# ML estimates for materials that may not exist

Calculations on Ga4Sc3Cr in P4/mmm, #123 with ML-r²SCAN yield a reflectivity at 650 nm of 53.5 %.
Calculations on Ta3CoSiNi2S9 in C2221, #20 with ML-r²SCAN yield a longitudinal wave velocity of 4.93 km/s.
With ML-r²SCAN, we obtain for Ga4Pd2N in C2/m a net spin moment of 0.000 μB/atom.
With ML-r²SCAN+rVV10, we obtain for Rb3KTe2 in P-4m2, #115 an electron effective mass for density of states calculations of 0.32 m_e.